Learned estimates of DFT results for known or invented materials (not calculations).

With ML-DFT (r2SCAN), we obtain for Ba2Mg3Al5Au in P-62m an imaginary part of the interband dielectric function at 5 eV of 3.79.
With ML-DFT (r2SCAN), we obtain for Mn3Pt2Pd in P4/mmm an imaginary part of the interband dielectric function at 5 eV of 6.95.
Calculations on LaPd2In in P63/mmc with ML-DFT (r2SCAN) yield an imaginary part of the interband dielectric function at 5 eV of 6.98.
With ML-DFT (r2SCAN), we obtain for Ba2Ti3Al6Zn3Pd in R3m an imaginary part of the interband dielectric function at 5 eV of 7.77.
Calculations on Pd3Ag4Zn in Immm with ML-DFT (r2SCAN) yield an imaginary part of the interband dielectric function at 5 eV of 4.45.
With ML-DFT (r2SCAN), we obtain for Y8SiB24Rh3 in C2/m an imaginary part of the interband dielectric function at 5 eV of 8.42.
Calculations on BaPt2In in P63/mmc with ML-DFT (r2SCAN) yield an imaginary part of the interband dielectric function at 5 eV of 4.61.
With ML-DFT (r2SCAN), we obtain for Ca4Mg3Ga10Cu15Ni2 in P4/mmm an imaginary part of the interband dielectric function at 5 eV of 5.80.
Calculations on Sr3Au2In7 in R-3m with ML-DFT (r2SCAN) yield an imaginary part of the interband dielectric function at 5 eV of 4.01.
Calculations on La3BC2O in Pm with ML-DFT (r2SCAN) yield an imaginary part of the interband dielectric function at 5 eV of 5.61.
Calculations on CaYCu10 in Pmmm with ML-DFT (r2SCAN) yield an imaginary part of the interband dielectric function at 5 eV of 5.28.
With ML-DFT (r2SCAN), we obtain for Ca4CuAu in C2/c an imaginary part of the interband dielectric function at 5 eV of 3.56.